According to ML-r2SCAN meta-GGA, Ni3Zn on amorphous SiO2 (remark: a learned potential made the glass; this method failed a lab check) has an effective gate work function φ_m,eff of 4.18 eV.

According to ML-r2SCAN meta-GGA, Pt3Ag on amorphous Al2O3 (remark: a learned potential made the glass; this method failed a lab check) has an effective gate work function φ_m,eff of 4.81 eV.